Estimates, from a fitted model

Columns: ML-estimated band gap [eV]; ML-estimated Debye temperature [K]; ML-estimated fusion temperature [kelvin]; ML-estimated highest zone-centre phonon frequency [cm⁻¹]; ML-estimated formation enthalpy [eV/atom]
K<sub>2</sub>Pr<sub>2</sub>Ge<sub>3</sub>S<sub>10</sub> = 2.91 227 1154 439 -1.30
SmAlS<sub>3</sub> = 2.76 348 1449 442 -1.87
LiSbSe<sub>3</sub> = 1.27 189 748 307 -0.53
Er<sub>2</sub>Fe<sub>6</sub>B<sub>11</sub>AsO<sub>30</sub> = 2.61 579 1417 1387 -2.46
Mn<sub>3</sub>Ta<sub>1.92</sub>Nb<sub>0.08</sub>O<sub>8</sub> = 3.10 420 1794 817 -2.64
ZnBiBrO<sub>2</sub> = 3.00 211 1073 593 -1.37
CaS<sub>2</sub>Zn = 3.53 350 1543 338 -1.68
Yb<sub>3</sub>Bi<sub>5</sub>O<sub>12</sub> = 3.09 282 1608 649 -2.29